Estimated by a model fitted to DFT

- beta-Ga2O3 (C2/m), Ni at an interstitial site adjacent to one Al atom in place of a host Ga atom: ML-predicted HSE06 fixed-charge binding energy for Al_Ga(0) + Ni_i(0) → Al_Ga–Ni_i(0) 0.05 eV
- zinc-blende ZnSe, interstitial Fe in the first coordination shell of the Lu-on-Zn substitution: estimated HSE06 energy released by the reaction Lu_Zn(+1) + Fe_i(0) → Lu_Zn–Fe_i(+1) 0.17 eV
- rock-salt MgO, Ti_i^+3: estimated HSE06 activation energy for migration 1.77 eV
- ZnTe (F-43m), migration of interstitial tin, zinc-blende, charge +1: ML-HSE06 kinetic barrier to long-range diffusion 0.89 eV
- GeO2 (P3121), Cr in interstitial configuration, q = 0, α-quartz: surrogate HSE06 kinetic barrier to long-range diffusion 0.98 eV
- α-Al2O3, one C atom in place of a host Al atom paired with Li at a site normally held by Al at nearest-neighbour distance: surrogate HSE06 (remark: shallow levels aren't counted) E(-3/-5) − E_VBM 6.78 eV
- beta-Si3N4, Zr at a site normally held by Si and Sn substituting for Si on neighbouring sites: surrogate HSE06 binding energy (positive if they attract) (Sn_Si(-2) + Zr_Si(0) → Sn_Si–Zr_Si(-2)) 0.48 eV
- hafnon, HfSiO4, complex of a Mn atom occupying a Si site and Na in place of one Hf atom: surrogate HSE06 binding energy associated with Mn_Si(+1) + Na_Hf(-3) → Mn_Si–Na_Hf(-2) 1.67 eV
- zinc-blende ZnS, In-on-Zn substitution and substitutional Sc on the Zn site side by side: ML-predicted HSE06 binding energy (attraction positive) for In_Zn(+1) + Sc_Zn(-1) → In_Zn–Sc_Zn(0) 0.59 eV
- baddeleyite (ZrO2), La_Zr-Co_i complex: ML-predicted HSE06 (remark: shallow levels aren't counted) depth of the 0/-1 level below the CBM 1.08 eV
- wurtzite ZnO (P63mc), Li_i-N_i pair: ML-HSE06 pair binding energy at total charge +2 -0.19 eV
- 4H-SiC, Bi_C-P_C complex: ML-HSE06 stabilization energy of the pair in Bi_C(+1) + P_C(+1) → Bi_C–P_C(+2) -0.51 eV
- monoclinic HfO2 (P21/c), Ti at a Hf site beside a Nb_Hf substitution: ML-HSE06 energy released by the reaction Nb_Hf(+1) + Ti_Hf(0) → Nb_Hf–Ti_Hf(+1) 0.08 eV
- zinc-blende GaAs (F-43m), F on As's site next to Te on As's site: ML-predicted HSE06 binding energy evaluated at the conduction band's bottom 1.11 eV
- rutile TiO2 (P42/mnm), extra, interstitial Na atom beside an Y_Ti substitution: surrogate HSE06 binding energy (positive if they attract) (Y_Ti(+1) + Na_i(+1) → Y_Ti–Na_i(+2)) 0.09 eV
- InP (indium phosphide), vanadium interstitial paired with a manganese interstitial: estimated HSE06 (remark: shallow levels aren't counted) trap level E<sub>t</sub> − E<sub>v</sub> (+3/+2) 0.25 eV
- zinc-blende GaP, Se(P) diffusing via V(P), q = -2: ML-estimated r2SCAN energy barrier for diffusion (excluding formation) 3.1 eV
- wurtzite AlN (P63mc), I on N's site next to interstitial O: ML-HSE06 binding energy (positive if they attract) (I_N(0) + O_i(-2) → I_N–O_i(-2)) 0.98 eV
- GaSb (F-43m), 0 state of B_Ga + V_Ga complex, zinc-blende: estimated r2SCAN long-range migration barrier 2.07 eV
- BN, La interstitial carrying total charge +3, hexagonal: estimated HSE06 migration enthalpy 0.98 eV
- silicon, substitutional Al on the Si sublattice next to a Na_i interstitial: ML-estimated HSE06 fixed-charge binding energy (q = 0) 0.57 eV
- bulk 2H-MoS2, F_S substitution next to interstitial Co: ML-predicted HSE06 pair binding energy at total charge +1 0.21 eV
- germanium, nitrogen interstitial beside sulfur replacing a germanium atom: estimated HSE06 (remark: shallow levels aren't counted) +1/0 level, VBM-referenced 0.54 eV
- α-quartz SiO2, B-on-Si substitution and O at an interstitial site on neighbouring sites: ML-HSE06 binding energy for B_Si(0) + O_i(+1) → B_Si–O_i(+1) 2.11 eV